Crystal & Method & Remark & Electron barrier [eV] \\
\hline
cubic VN(100) on a cubic CuI(110) substrate & ML-r2SCAN+rVV10 with HSE06 band edges & this method failed a lab check & 1.40 \\
Cmcm Nb2B3(010) on Fm-3m CaF2(111) & ML-r2SCAN+rVV10 with HSE06 band edges & this method failed a lab check & 2.17 \\
cubic Fe$_{3}$Si(111) on an orthorhombic Cu$_{2}$MgSiSe$_{4}$(110) substrate & ML-r2SCAN+rVV10 with HSE06 band edges & this method failed a lab check & 1.09 \\
tetragonal TaRu(101) on a rhombohedral AlF$_{3}$(0001) substrate & ML-r2SCAN+rVV10 with HSE06 band edges & this method failed a lab check & 3.38 \\
cubic DyH$_{2}$(111) on a cubic SiGe(110) substrate & ML-r2SCAN+rVV10 with HSE06 band edges & this method failed a lab check; 4f levels left out & 0.81 \\
cubic MgAg(111) on an orthorhombic Mg$_{2}$PN$_{3}$(100) substrate & ML-r2SCAN+rVV10 with HSE06 band edges & this method failed a lab check & 3.05 \\
hexagonal WN(0001) on a tetragonal Bi$_{2}$O$_{2}$Te(112) substrate & ML-r2SCAN+rVV10 with HSE06 band edges & this method failed a lab check & -0.51 \\
P63/mmc Ru2B3(10-12) on P63mc GaN(10-10) & ML-r2SCAN+rVV10 with HSE06 band edges & this method failed a lab check & 1.10 \\
trigonal Ta$_{2}$N(10-10) on a cubic SrTiO$_{3}$(110) substrate & ML-r2SCAN+rVV10 with HSE06 band edges & this method failed a lab check & 0.11 \\
cubic Cu(100) on a tetragonal ZrO$_{2}$(100) substrate, coincidence cell 2 & ML-r2SCAN+rVV10 with HSE06 band edges & this method failed a lab check & 1.88 \\
P63/mcm Hf5Ge3(0001) on Pnma Sb2S3(100) & ML-r2SCAN+rVV10 with HSE06 band edges & this method failed a lab check & 0.67 \\
orthorhombic ZrSi$_{2}$(021) on a rhombohedral InSe(0001) substrate & ML-r2SCAN+rVV10 with HSE06 band edges & this method failed a lab check & 0.14 \\
hexagonal C(0001) on a rhombohedral Al$_{2}$O$_{3}$(11-23) substrate, coincidence cell 2 & ML-r2SCAN+rVV10 with HSE06 band edges & this method failed a lab check & 5.48 \\
Fd-3m YIr2(111) on P63/mmc Al5C3N(0001) & ML-r2SCAN+rVV10 with HSE06 band edges & this method failed a lab check & 0.63 \\
cubic ErSb(100) on a trigonal Si$_{3}$N$_{4}$(10-10) substrate & ML-r2SCAN+rVV10 with HSE06 band edges & this method failed a lab check; 4f levels left out & 3.77 \\
Fm-3m Au(110) on P63mc InN(11-20), fit 2 & ML-r2SCAN+rVV10 with HSE06 band edges & this method failed a lab check & -0.49 \\
hexagonal Ru(10-10) on a rhombohedral NaTmS$_{2}$(10-14) substrate & ML-r2SCAN+rVV10 with HSE06 band edges & this method failed a lab check; 4f levels left out & 0.85 \\
TiSi$_{2}$(010) (Cmcm) on a tetragonal CdZnTe$_{2}$(100) [zincblende (110)] substrate & ML-r2SCAN+rVV10 with HSE06 band edges & this method failed a lab check & 0.61 \\
monoclinic TaAs$_{2}$(100) on an orthorhombic Cu$_{2}$MgSiSe$_{4}$(010) substrate & ML-r2SCAN+rVV10 with HSE06 band edges & this method failed a lab check & 1.08 \\
Fm-3m ScAs(100) on Pnma CuSbS2(100) & ML-r2SCAN+rVV10 with HSE06 band edges & this method failed a lab check & 0.73 \\
cubic YB$_{12}$(100) on a rhombohedral MgAl$_{2}$Se$_{4}$(0001) substrate & ML-r2SCAN+rVV10 with HSE06 band edges & this method failed a lab check & 0.64 \\
tetragonal CoSn$_{2}$(110) on a monoclinic Nb$_{2}$O$_{5}$(100) substrate & ML-r2SCAN+rVV10 with HSE06 band edges & this method failed a lab check & 0.31 \\
cubic ThP(100) on a tetragonal BiOCl(001) substrate & ML-r2SCAN+rVV10 with HSE06 band edges & this method failed a lab check & -0.52 \\
Cmcm BaPd(010) on I-42m NiSi3P4(100) & ML-r2SCAN+rVV10 with HSE06 band edges & this method failed a lab check & 0.57 \\